According to ML-r2SCAN+rVV10, orthorhombic cesium magnesium telluride (Cs2MgTe2) (Cmc21, orthorhombic) (remark: without LO-TO splitting) has a highest optical phonon frequency at Γ of 246 cm^-1.

According to ML-r²SCAN, monoclinic B5 O10 Tl1 Zn1 (P21/c, monoclinic) (remark: without LO-TO splitting) has a highest optical phonon frequency at Γ of 1387 cm^-1.

According to ML-r²SCAN, Sr4YAlPdRhO12 (P1) (remark: without LO-TO splitting) has a highest optical phonon frequency at Γ of 747 cm^-1.

According to ML-r²SCAN, monoclinic strontium bismuth oxide (SrBi2O4) (P21/m, monoclinic) (remark: without LO-TO splitting) has a highest optical phonon frequency at Γ of 577 cm^-1.

At the ML-r2SCANh level, pyrochlore Dy2Ti2O7 (remark: without LO-TO splitting) shows a highest optical phonon frequency at Γ of 804 cm^-1.

At the ML-r2SCAN+rVV10 level, trigonal CsH10C11N5O2 (P3m1, trigonal) (remark: without LO-TO splitting) shows a highest optical phonon frequency at Γ of 3415 cm^-1.

At the ML-r2SCAN+rVV10 level, monoclinic Ba1 Ca7 S16 Se8 (Pm, monoclinic) (remark: without LO-TO splitting) shows a highest optical phonon frequency at Γ of 425 cm^-1.

According to ML-r²SCAN, orthorhombic Ge1 Mg56 N48 Si7 (F222, orthorhombic) (remark: without LO-TO splitting) has a highest optical phonon frequency at Γ of 849 cm^-1.

According to ML-r2SCAN+rVV10, tetragonal calcium hafnium sulfide (Ca2HfS4) (I4/mmm, tetragonal) (remark: without LO-TO splitting) has a highest optical phonon frequency at Γ of 375 cm^-1.

According to ML-r²SCAN, orthorhombic zirconium manganese nitride (ZrMnN2) (Pmmn, orthorhombic) (remark: without LO-TO splitting) has a highest optical phonon frequency at Γ of 619 cm^-1.

According to ML-r²SCAN, orthorhombic Ag1 Mn1 O4 Sb1 (Imma, orthorhombic) (remark: without LO-TO splitting) has a highest optical phonon frequency at Γ of 660 cm^-1.

According to ML-r2SCANh, trigonal radium calcium tantalum oxide (Ra3CaTa2O9) (P-3m1, trigonal) (remark: without LO-TO splitting) has a highest optical phonon frequency at Γ of 817 cm^-1.

At the ML-r²SCAN level, Er2TiCrHgS7 (P-1) (remark: without LO-TO splitting) shows a highest optical phonon frequency at Γ of 362 cm^-1.

According to ML-r2SCANh, tetragonal silver cadmium tin sulfide (Ag2CdSnS4) (I4/mmm, tetragonal) (remark: without LO-TO splitting) has a highest optical phonon frequency at Γ of 304 cm^-1.

At the ML-r²SCAN level, orthorhombic sodium thallium fluoride (Na3TlF6) (Pna21, orthorhombic) (remark: without LO-TO splitting) shows a highest optical phonon frequency at Γ of 465 cm^-1.

At the ML-r²SCAN level, orthorhombic yttrium scandium sulfide (YScS3) (Pnma, orthorhombic) (remark: without LO-TO splitting) shows a highest optical phonon frequency at Γ of 367 cm^-1.

According to ML-r²SCAN, Zn5O4F2 (Cm) (remark: without LO-TO splitting) has a highest optical phonon frequency at Γ of 600 cm^-1.

At the ML-r2SCAN+rVV10 level, monoclinic potassium thorium bromide (K2ThBr6) (P21/c, monoclinic) (remark: without LO-TO splitting) shows a highest optical phonon frequency at Γ of 190 cm^-1.

According to ML-r2SCAN+rVV10, Ba3GeTeS4 (Cmcm) (remark: without LO-TO splitting) has a highest optical phonon frequency at Γ of 426 cm^-1.

At the ML-r2SCAN+rVV10 level, tetragonal magnesium zinc telluride (MgZnTe2) (I-42d, tetragonal) (remark: without LO-TO splitting) shows a highest optical phonon frequency at Γ of 263 cm^-1.

At the ML-r2SCAN+U level, orthorhombic At1 Ba1 O2 Sb1 (Cmcm, orthorhombic) (remark: without LO-TO splitting) shows a highest optical phonon frequency at Γ of 554 cm^-1.

According to ML-r2SCAN+U, hexagonal tungsten molybdenum nitride (WMoN4) (P63/mmc, hexagonal) (remark: without LO-TO splitting) has a highest optical phonon frequency at Γ of 1042 cm^-1.

According to ML-r2SCAN+rVV10, cubic potassium rhenium chloride (K2ReCl6) (Fm-3m, cubic) (remark: without LO-TO splitting) has a highest optical phonon frequency at Γ of 349 cm^-1.

According to ML-r²SCAN, cubic Ni2VZn intermetallic (Fm-3m, cubic) (remark: without LO-TO splitting) has a highest optical phonon frequency at Γ of 247 cm^-1.

At the ML-r²SCAN level, TiGeAs (Amm2) (remark: without LO-TO splitting) shows a highest optical phonon frequency at Γ of 291 cm^-1.

At the ML-r2SCAN+rVV10 level, orthorhombic potassium mercury chloride (K2HgCl4) (Pnma, orthorhombic) (remark: without LO-TO splitting) shows a highest optical phonon frequency at Γ of 280 cm^-1.

At the ML-r2SCAN+rVV10 level, RaIn2Te4 (I422) (remark: without LO-TO splitting) shows a highest optical phonon frequency at Γ of 187 cm^-1.

At the ML-r2SCAN+rVV10 level, orthorhombic Ca7 Ge2 S4 Se8 Sr3 (Pmn21, orthorhombic) (remark: without LO-TO splitting) shows a highest optical phonon frequency at Γ of 303 cm^-1.

According to ML-r²SCAN, hexagonal yttrium nickel arsenide (YNiAs) (P-6m2, hexagonal) (remark: without LO-TO splitting) has a highest optical phonon frequency at Γ of 260 cm^-1.

According to ML-HSE06, post-aragonite BaCO3 (remark: without LO-TO splitting) has a highest optical phonon frequency at Γ of 1479 cm^-1.

According to ML-r²SCAN, monoclinic Al1 Ge1 N1 O2 (Cc, monoclinic) (remark: without LO-TO splitting) has a highest optical phonon frequency at Γ of 915 cm^-1.

According to ML-r²SCAN, orthorhombic sodium zirconium oxide (Na2ZrO3) (Cmce, orthorhombic) (remark: without LO-TO splitting) has a highest optical phonon frequency at Γ of 709 cm^-1.